Estimated by a model fitted to DFT

zinc-blende ZnSe, Ti interstitial carrying total charge 0
functional: estimated r2SCAN
hopping barrier for long-range diffusion: 1.18 eV

Y2O3 [Ia-3], interstitial phosphorus diffusion, bixbyite, charge +1
functional: ML-estimated r2SCAN
migration energy: 1.58 eV

GaAs [F-43m], migration of interstitial tungsten, zinc-blende, charge +1
functional: estimated HSE06
migration enthalpy: 1.25 eV

CaF2, interstitial S atom in charge state +2, fluorite-type
functional: ML-r2SCAN
migration barrier: 1.29 eV